Surrogate-model predictions for known or invented materials (not calculations).

When single-layer Bi$_2$Se$_3$ supported on Pb (111) is calculated with ML-r2SCAN+rVV10, the ideal work of separation (unrelaxed) is 0.45 J/m^2.

When a Ga antisite on the Ra site in RaGa$_2$O$_4$ (P2$_1$/c, monoclinic) is calculated with ML-DD-RSH-CAM (remark: further charges may be stable), the (0/1-) charge transition level above the VBM is 4.61 eV.

When the (20$\bar{1}$) MnPo$_7$O$_{16}$ surface (C2, monoclinic) is calculated with ML-r2SCAN meta-GGA, the surface energy γ is 0.61 J/m^2.

When TlAg2S3 (Cc) is calculated with ML-HSE06 hybrid DFT, the estimated band gap E$_g$ is 0.00 eV.

We ran ML-r2SCAN with HSE06 band edges on Ti$_5$Sn$_3$ on top of AlGaAs$_2$ (001) (remark: this method failed a lab check) and found that its n-type SBH is 0.86 eV.

We ran ML-r2SCAN meta-GGA on Hf$_4$La$_2$CN (P$\bar{3}$m1, trigonal) and found that its estimated band gap E$_g$ is 0.00 eV.

We ran ML-r2SCAN meta-GGA on titanium containing dissolved magnesium at 600 kelvin and found that its GB segregation free energy is -0.17 eV.

When MnPdSn (P6$_3$/mmc, hexagonal) is calculated with ML-r2SCAN meta-GGA, the ρ(300 K) is 20.9 uOhm cm.

We ran ML-r2SCAN meta-GGA on non-crystalline Ga$_2$O$_3$-Ta$_2$O$_5$ (molar ratio 82:18) (remark: a learned potential made the glass) and found that its per-atom formation energy is -2.41 eV/atom.

When a neutral Ag vacancy in Ag2ScGdO4 (P-3m1) (Ag-rich) is calculated with ML-r2SCAN meta-GGA, the formation energy is 1.70 eV.

When Ba as a dilute alloying solute in Sb (antimony) (Fd$\bar{3}$m, cubic) is calculated with ML-r2SCAN meta-GGA, the heat of solution ΔH$_{sol}$ from the pure element is -1.08 eV.

When Cd3Ga2Se6 (R3) is calculated with ML-r2SCAN+rVV10, the estimated band gap E$_g$ is 1.38 eV.